{"compound": "BiCu3Co4O12", "space_group": "Im-3, no. 204", "method": "ML-r2SCAN+U", "shear modulus [GPa]": 132}
{"compound": "Zr8Pd3Au", "space_group": "C2/c, no. 15", "method": "ML-r²SCAN", "shear modulus [GPa]": 42.7}
{"compound": "Gd4O4(BO3)Cl", "space_group": "P21/c, no. 14", "method": "ML-r²SCAN", "shear modulus [GPa]": 52}
{"compound": "Ni6Sn2Ru9Au15", "space_group": "Pmmn, no. 59", "method": "ML-r²SCAN", "shear modulus [GPa]": 44.1}
{"compound": "Th7ZrFe7Bi7Ir", "space_group": "R-3, no. 148", "method": "ML-r²SCAN", "shear modulus [GPa]": 41.6}
{"compound": "CaGdGaHfO6", "space_group": "Pc, no. 7", "method": "ML-r²SCAN", "shear modulus [GPa]": 90}
{"compound": "Mg7Si3Ir9RuPt2", "space_group": "Pmma, no. 51", "method": "ML-r²SCAN", "shear modulus [GPa]": 108}
{"compound": "In2Ga4Pd2O11", "space_group": "P-1", "method": "ML-r²SCAN", "shear modulus [GPa]": 58}
{"compound": "W42Tc6Si11", "space_group": "Pm, no. 6", "method": "ML-r²SCAN", "shear modulus [GPa]": 155}
{"compound": "C12H14S2O10Pu", "space_group": "P-1, no. 2", "method": "ML-r2SCAN+rVV10", "shear modulus [GPa]": 9.1}
{"compound": "YMn2Si2C", "space_group": "P4/mmm, no. 123", "method": "ML-r²SCAN", "shear modulus [GPa]": 96}
{"compound": "NaSi6N4", "space_group": "Cc, no. 9", "method": "ML-r²SCAN", "shear modulus [GPa]": 88}
{"compound": "Ba2Sr2GeS2", "space_group": "I-4, no. 82", "method": "ML-r2SCAN+rVV10", "shear modulus [GPa]": 21.5}
{"compound": "Ti4SiTe8", "space_group": "R-3m, no. 166", "method": "ML-r2SCAN+rVV10", "shear modulus [GPa]": 29.2}
{"compound": "LiNdFe6Pd", "space_group": "Fmmm, no. 69", "method": "ML-r²SCAN", "shear modulus [GPa]": 41.3}
{"compound": "LuMnZr5Mo11O48", "space_group": "Cm", "method": "ML-r2SCAN+rVV10", "shear modulus [GPa]": 22.8}
{"compound": "Hf3Te4In", "space_group": "Pmma", "method": "ML-r²SCAN", "shear modulus [GPa]": 31.4}
{"compound": "Fe3Cu3Ge2", "space_group": "Pmmm, no. 47", "method": "ML-r²SCAN", "shear modulus [GPa]": 59}
{"compound": "Y4Ga5Si", "space_group": "R-3m", "method": "ML-r²SCAN", "shear modulus [GPa]": 47.2}
{"compound": "PrMgIn3Ir2", "space_group": "P-3m1, no. 164", "method": "ML-r2SCAN+rVV10", "shear modulus [GPa]": 36.2}
{"compound": "MgAl3Ge8Ru6", "space_group": "I-4m2", "method": "ML-r²SCAN", "shear modulus [GPa]": 97}
{"compound": "BaCaMg2Be2SnS7", "space_group": "P-1, no. 2", "method": "ML-r2SCAN+rVV10", "shear modulus [GPa]": 29.0}
{"compound": "AgVTeO6", "space_group": "Cc, no. 9", "method": "ML-r2SCAN+U", "shear modulus [GPa]": 38.4}
{"compound": "La2MnFeNi3O9", "space_group": "Cc, no. 9", "method": "ML-r2SCAN+U", "shear modulus [GPa]": 64}
{"compound": "TlSO2Br", "space_group": "Pmmn", "method": "ML-r2SCAN+rVV10", "shear modulus [GPa]": 10.0}
{"compound": "Ca2GaGe", "space_group": "P21/m, no. 11", "method": "ML-r²SCAN", "shear modulus [GPa]": 36.0}
{"compound": "Au2SiSe3", "space_group": "Cc, no. 9", "method": "ML-r2SCAN+rVV10", "shear modulus [GPa]": 12.5}
{"compound": "OsInGa2", "space_group": "P42nm", "method": "ML-r²SCAN", "shear modulus [GPa]": 72}
{"compound": "aluminium oxychloride (AlOCl)", "space_group": "Pmn21, no. 31", "method": "ML-r²SCAN", "shear modulus [GPa]": 23.0}
{"compound": "Zr2Ir2Si", "space_group": "Immm, no. 71", "method": "ML-r²SCAN", "shear modulus [GPa]": 64}
{"compound": "Pm6Th6U2WO30", "space_group": "R-3m, no. 166", "method": "ML-r²SCAN", "shear modulus [GPa]": 80}
{"compound": "HfTaTi2Co2", "space_group": "I4/mmm, no. 139", "method": "ML-r²SCAN", "shear modulus [GPa]": 71}